Values estimated by a neural network for known or invented materials (not first-principles results)

## monoclinic Y₂ZnTe₂Se₂ (C2), T = 300 K
ML-r2SCAN+rVV10 results
tunnelling contribution as a percentage of thermal conductivity: 5.3

## Ca3HfZr2O9 (P-3m1), at 300 K
ML-r2SCAN results
tunnelling contribution as a percentage of thermal conductivity: 26.1

## triclinic Be₂HgTe₃ (P1), T = 300 K
ML-r2SCAN results
tunnelling contribution as a percentage of thermal conductivity: 2.6

## Cu3PSe3S (Cm), at 300 K
ML-r2SCAN results
tunnelling contribution as a percentage of thermal conductivity: 4.3